# Approximate values from a learned model for materials that may not exist (not calculations)

We ran ML-r2SCAN+U on orthorhombic KMn2Fe4F14 in No. 62 (remark: without LO-TO splitting) and found that its top zone-centre optical mode is 538 cm-1.

We ran ML-r²SCAN on Sn as a dilute alloying solute in body-centered cubic W and found that its heat of solution ΔH_sol from the pure element is 1.8 eV.